Estimated by a model fitted to DFT

- Pt$_{3}$Ge$_{2}$(100) [Pnma] with a Ga(001) [Cmce] overlayer: surrogate r²SCAN+rVV10 work of separation 2.7 J/m²
- GeO$_{2}$(110) [P4$_{2}$/mnm] with a BaTiO$_{3}$(11$\bar{2}$0) [R3m] overlayer: surrogate r²SCAN+rVV10 work of separation 0.9 J/m²